Estimated by a model fitted to DFT

According to ML-hybrid DFT (HSE06), a sulfur–nitrogen defect pair (S_{O}–N_{O}) in zincite (ZnO) (remark: shallow levels aren't counted) has a (1+/0) CTL above the VBM of 0.9 eV.
At the surrogate hybrid DFT (HSE06) level, a lithium–lutetium defect pair (Li_{i}–Lu_{Hf}) in HfO2 in No. 29 (remark: shallow levels aren't counted) shows a (1+/0) CTL above the VBM of 0.43 eV.
At the ML-estimated hybrid DFT (HSE06) level, a nitrogen–carbon defect pair (N_{O}–C_{O}) in monoclinic Ga2O3 (remark: shallow levels aren't counted) shows a (3+/1+) CTL above the VBM of 2.63 eV.
According to ML-predicted hybrid DFT (HSE06), a sodium–nitrogen defect pair (Na_{Zr}–N_{O}) in zircon-type ZrSiO4 (remark: shallow levels aren't counted) has a (2+/1+) CTL above the VBM of 1.43 eV.
At the estimated hybrid DFT (HSE06) level, N on O's site next to interstitial Cl in hexagonal La2O3 in P-3m1 (remark: shallow levels aren't counted) shows a (5+/4+) CTL above the VBM of 1.3 eV.
According to ML-predicted hybrid DFT (HSE06), Fe on In's site next to a vacancy of In in bixbyite In2O3 in Ia-3 (remark: shallow levels aren't counted) has a (2+/1+) CTL above the VBM of 0.47 eV.
At the ML-predicted hybrid DFT (HSE06) level, Lu on Zn's site next to interstitial Cu in ZnTe in F-43m (remark: shallow levels aren't counted) shows a (2+/0) CTL above the VBM of 1.55 eV.
According to surrogate hybrid DFT (HSE06), an oxygen–iron defect pair (O_{i}–Fe_{i}) in α-Al2O3 in No. 167 (remark: shallow levels aren't counted) has a (3+/2+) CTL above the VBM of 1.37 eV.
At the ML-estimated hybrid DFT (HSE06) level, Al on Mo's site next to Mg on Mo's site in 2H-MoS2 in P63/mmc (remark: shallow levels aren't counted) shows a (1-/2-) CTL above the VBM of 0.5 eV.
According to ML-estimated hybrid DFT (HSE06), Ga on O's site next to Sn on Si's site in α-quartz SiO2 in P3221 (remark: shallow levels aren't counted) has a (0/1-) CTL above the VBM of 4.52 eV.
At the ML-predicted hybrid DFT (HSE06) level, a germanium–silver defect pair (Ge_{i}–Ag_{Ge}) in α-quartz GeO2 in No. 152 (remark: shallow levels aren't counted) shows a (1-/2-) CTL above the VBM of 4.98 eV.
According to ML-hybrid DFT (HSE06), a chromium–germanium defect pair (Cr_{i}–Ge_{C}) in C in No. 227 (remark: shallow levels aren't counted) has a (0/1-) CTL above the VBM of 4.59 eV.
According to ML-hybrid DFT (HSE06), an yttrium–sodium defect pair (Y_{Ga}–Na_{Ga}) in wurtzite GaN (remark: shallow levels aren't counted) has a (1+/0) CTL above the VBM of 0.09 eV.
According to surrogate hybrid DFT (HSE06), a niobium–sodium defect pair (Nb_{In}–Na_{In}) in ZB InP (remark: shallow levels aren't counted) has a (0/1-) CTL above the VBM of 1.3 eV.
At the estimated hybrid DFT (HSE06) level, a phosphorus–calcium defect pair (P_{B}–Ca_{B}) in h-BN (remark: shallow levels aren't counted) shows a (2+/1+) CTL above the VBM of 0.56 eV.
At the ML-hybrid DFT (HSE06) level, a carbon–ruthenium defect pair (C_{i}–Ru_{Si}) in 4H-SiC (remark: shallow levels aren't counted) shows a (2+/1+) CTL above the VBM of 0.63 eV.
At the surrogate hybrid DFT (HSE06) level, a cobalt–vacancy defect pair (Co_{i}–V_{Al}) in w-AlN (remark: shallow levels aren't counted) shows a (1-/2-) CTL above the VBM of 3.05 eV.
According to ML-hybrid DFT (HSE06), a nitrogen–strontium defect pair (N_{i}–Sr_{Zr}) in m-ZrO2 (remark: shallow levels aren't counted) has a (3+/1+) CTL above the VBM of 0.8 eV.
At the ML-hybrid DFT (HSE06) level, Sb on Sn's site next to Si on O's site in rutile SnO2 in P42/mnm (remark: shallow levels aren't counted) shows a (5+/3+) CTL above the VBM of 1.24 eV.
According to ML-hybrid DFT (HSE06), a germanium–iron defect pair (Ge_{Ti}–Fe_{Ti}) in tetragonal SrTiO3 (remark: shallow levels aren't counted) has a (1-/2-) CTL above the VBM of 3.14 eV.
According to estimated hybrid DFT (HSE06), Ba on Be's site next to Nb on Be's site in wurtzite BeO in P63mc (remark: shallow levels aren't counted) has a (1-/3-) CTL above the VBM of 8.61 eV.
According to ML-hybrid DFT (HSE06), Ge on Si's site next to interstitial Mn in diamond cubic Si in Fd-3m (remark: shallow levels aren't counted) has a (2+/1+) CTL above the VBM of 0.34 eV.
According to ML-hybrid DFT (HSE06), an indium–gallium defect pair (In_{i}–Ga_{Zn}) in InGaZnO4 in No. 10 (alloy in an ordered configuration) (remark: shallow levels aren't counted) has a (4+/2+) CTL above the VBM of 1.9 eV.
According to surrogate hybrid DFT (HSE06), an iron–barium defect pair (Fe_{B}–Ba_{B}) in zinc-blende BAs (remark: shallow levels aren't counted) has a (0/1-) CTL above the VBM of 0.97 eV.
According to ML-hybrid DFT (HSE06), a phosphorus–iron defect pair (P_{O}–Fe_{Sn}) in α-SnO in No. 129 (remark: shallow levels aren't counted) has a (1+/0) CTL above the VBM of 0.15 eV.
According to estimated hybrid DFT (HSE06), a titanium–scandium defect pair (Ti_{Hf}–Sc_{Si}) in zircon-type HfSiO4 (remark: shallow levels aren't counted) has a (1-/2-) CTL above the VBM of 4.34 eV.
At the estimated hybrid DFT (HSE06) level, a beryllium–selenium defect pair (Be_{i}–Se_{Ge}) in zinc-blende Si0.5Ge0.5 (alloy in an ordered configuration) (remark: shallow levels aren't counted) shows a (2+/1+) CTL above the VBM of 0.65 eV.
At the surrogate hybrid DFT (HSE06) level, Ga on Si's site next to Zr on Si's site in Si2N2O in Cmc21 (remark: shallow levels aren't counted) shows a (2-/3-) CTL above the VBM of 6.37 eV.
According to estimated hybrid DFT (HSE06), an antimony–aluminum defect pair (Sb_{Zr}–Al_{Hf}) in ordered Hf0.5Zr0.5O2 in No. 7 (alloy in an ordered configuration) (remark: shallow levels aren't counted) has a (2-/3-) CTL above the VBM of 5.46 eV.
At the ML-hybrid DFT (HSE06) level, a carbon–potassium defect pair (C_{i}–K_{Si}) in beta-Si3N4 (remark: shallow levels aren't counted) shows a (3-/5-) CTL above the VBM of 5.19 eV.
According to ML-estimated hybrid DFT (HSE06), F on O's site next to Na on Cu's site in Cu2O in Pn-3m (remark: shallow levels aren't counted) has a (0/1-) CTL above the VBM of 1.07 eV.
According to ML-predicted hybrid DFT (HSE06), a magnesium–indium defect pair (Mg_{Ge}–In_{Ge}) in diamond-cubic Ge in No. 227 (remark: shallow levels aren't counted) has a (1-/2-) CTL above the VBM of 0.34 eV.